ML estimates for materials that may not exist (not first-principles results):

With ML-r2SCAN+rVV10, we obtain for C2H5Tl2NO6Se in Pna2_1 a predicted VBM–CBM gap of 4.01 eV. With ML-DFT (r2SCAN), we obtain for InTiSe2 in R-3m a bare plasma frequency ωpl of 3.75 eV. Calculations on the point defect H_i in ordered InAs0.25P0.75 in P-43m with ML-hybrid DFT (HSE06) (remark: further charges may be stable) yield a (+/0) thermodynamic transition level above the valence band edge of 1.11 eV. With ML-r2SCAN+rVV10, we obtain for monolayer MoS2 on Re(0001) an unrelaxed interfacial cleavage energy of 1.61 J/m².